| compound | symmetry | case | theory | remark | result |
|---|---|---|---|---|---|
| Ba2GaHP4O14 | P-1 | temperature: 300 | ML-DFT-r2SCAN | - | isotope-pure κph at T = 300 K, averaged over directions (BTE, r2SCAN) 1.67 W m-1 K-1 |
| trigonal Pr2O2S(01-11) grown on orthorhombic MgTi2O5(001) | - | - | ML-r²SCAN+rVV10 | this method failed a lab check | work of separation (WoS) 1.13 J/m2 |
| tetragonal ScCuCo4 | P4/mmm | - | ML-DFT-r2SCAN | - | bulk resistivity at room temperature 15.2 micro-ohm cm |
| monoclinic Ca3LaHfVO9 (101) surface | P21/c | - | ML-DFT-r2SCAN | - | ionization potential 5.44 eV |
| monoclinic GeSb4S7 | P21/m | N_Sb, defect formation energy minimized over growth conditions | ML-r²SCAN+rVV10 with HSE06 band edges | further charges may be stable | defect formation energy at mid-gap 2.32 eV |
| trigonal Ti3Mn4Sn2 (11-20) surface | P-3m1 | - | ML-RPBE | - | ΔE_H (RPBE) -0.80 eV |
| film of face-centered cubic Al(100) on monoclinic NdPO4(010) | - | - | ML-r²SCAN+rVV10 with HSE06 band edges | this method failed a lab check; 4f levels left out | n-type Schottky barrier height 2.79 eV |
| Ba3Ta2In16HgO33 | C2 | (100) surface | ML-DFT-r2SCAN | - | ionization potential 5.60 eV |
| Sr(001)/HfN(110) (rock salt type) | - | - | ML-r²SCAN+rVV10 | this method failed a lab check | interfacial cleavage energy 2.14 J/m2 |
| ZrOs2/AlGaAs2(001) Schottky contact | - | - | ML-r²SCAN with HSE06 band edges | this method failed a lab check | n-type Schottky barrier height 0.76 eV |
| orthorhombic Cu(NO3)2 | Pbca | - | ML-DFT-HSE06 | - | optical permittivity ε_opt 2.69 |
| AlP0.8125Sb0.1875/Hg0.25Zn0.375Mg0.375S0.4375Se0.5625 on AlAs(001) | - | - | ML-HSE06 with spin–orbit coupling | this method failed a lab check | barrier height for holes going from AlP0.8125Sb0.1875 to Hg0.25Zn0.375Mg0.375S0.4375Se0.5625 0.84 eV |